ML-r2SCAN predicts that Te6ZnLi5 (space group Cmmm) has a plasma frequency of 4.98 eV. ML-r2SCAN predicts that monoclinic V2Ta2Al (space group C2/m) has a plasma frequency of 2.74 eV. ML-r2SCAN gives trigonal La5IrAg4 (space group P-31m) a plasma frequency of 3.40 eV. ML-r2SCAN gives monoclinic Ba5CaAu3 (space group P2/m) a plasma frequency of 1.82 eV. ML-r²SCAN+rVV10 predicts that rhombohedral Rb2Ga2Sb3 (space group R-3) has a plasma frequency of 1.58 eV. ML-r2SCAN predicts that tetragonal Pd4PIn (space group P4/mmm) has a plasma frequency of 5.40 eV. ML-r²SCAN+rVV10 gives La4SiSbS2 (space group P2/m) a plasma frequency of 3.12 eV. ML-r2SCAN predicts that Co4GaAl3 (space group R-3m) has a plasma frequency of 4.09 eV. ML-r2SCAN gives CoSn6Ir3Ru3 (space group P21/c) a plasma frequency of 3.00 eV. ML-r2SCAN predicts that rhombohedral ordered Hf0.75Zr0.25W2 (space group R3m) has a plasma frequency of 4.60 eV. ML-r2SCAN predicts that Mn2Nb6AlCr3 (space group P4/mmm) has a plasma frequency of 3.77 eV. ML-r2SCAN predicts that orthorhombic MoCu5Ag2 (space group Pnnm) has a plasma frequency of 4.43 eV. ML-r2SCAN gives orthorhombic MnAl4Ni4Pd2 (space group Immm) a plasma frequency of 4.36 eV. ML-r2SCAN gives TaSePd4 (space group Pmmm) a plasma frequency of 3.90 eV. ML-r2SCAN predicts that Li2Ta4Nb4GeAu (space group P-1) has a plasma frequency of 3.06 eV. ML-r2SCAN predicts that Rh2NiSb6 (space group P-31m) has a plasma frequency of 3.27 eV. ML-r2SCAN predicts that hexagonal YIr2Zn9 (space group P-6m2) has a plasma frequency of 4.29 eV. ML-r2SCAN predicts that cubic W3CdN (space group Pm-3m) has a plasma frequency of 5.30 eV. ML-r2SCAN gives MgTa2Ru3 (space group P-421m) a plasma frequency of 2.49 eV. ML-r2SCAN gives tetragonal Zr2NbRu (space group P4/mmm) a plasma frequency of 5.48 eV. ML-r²SCAN, from the Fermi surface predicts that cubic MgAuZn2 (space group F-43m) has a mean plasma frequency of 8.72 eV. ML-r2SCAN gives monoclinic ordered Zr0.5Ti0.5Pd (space group P21/m) a plasma frequency of 2.86 eV. ML-r2SCAN predicts that hexagonal Sr6Ca3Ti4Al8Ag3 (space group P-62m) has a plasma frequency of 1.67 eV. ML-r²SCAN, from the Fermi surface gives tetragonal LaYIn (space group I4mm) a mean plasma frequency of 2.86 eV.